Compound, Symmetry, Functional, Result
Mg2ScSbN4, Pmn2_1, ML-r²SCAN, predicted volume deformation potential of the minimum direct band gap -5.0 eV
Ca3Ag3Au8, Immm, ML-r²SCAN, net magnetic moment μ 0.00 Bohr magnetons per atom
Ba5SnBi2, Pnma, ML-HSE06, electronic dipole polarizability 62 Å³ per formula unit
Ca8Zr15Tc12Ge20, Immm, ML-r²SCAN, atomization energy per atom 5.3 eV atom⁻¹
Sr4SiAs4, P4_2/nmc, ML-r2SCAN+rVV10 shifted to the HSE06 gap, threshold energy for direct absorption of 10 per micrometer 2.2 eV
CaSc2(P2O7)2, P-1, ML-r2SCAN + SOC, spin-splitting coefficient α for conduction electrons 0.000 eV Å
"P42/mnm IrO2(110) on P6/mmm NbAu2(10-10), fit 3", -, ML-r2SCAN+rVV10, minimum interfacial distance 2.0 Å
Rb2CaZrO4, P2/m, ML-r²SCAN, non-SOC r2SCAN band gap 3.7 eV
ZnAsS2, R-3m, ML-r²SCAN, density of states at the Fermi level with spin-orbit coupling 0.31 per eV per atom
Pb18H18N2, P-1, ML-r2SCAN+rVV10 shifted to the HSE06 gap, threshold energy for direct absorption of 1 per micrometer 1.4 eV
LiPb2LaCl8, P2/m, ML-r2SCAN shifted to the HSE06 gap + SOC, threshold energy for direct absorption of 1 per micrometer 4.1 eV
CoPt7, P42/m, ML-r²SCAN, optical reflectivity R at 633 nm 74 %